Calculated results with some random noise added

approximate hybrid DFT (HSE06) predicts that B on Al's site next to Zr on Al's site in wurtzite AlN (P63mc) has a transition level below conduction band (+1/0) of 2.21 eV.
approximate hybrid DFT (HSE06) predicts that Cl_O in monoclinic ZrO₂ (remark: the host may rearrange around Cl_O(+3)) has a transition level below conduction band (+3/+1) of 5.13 eV.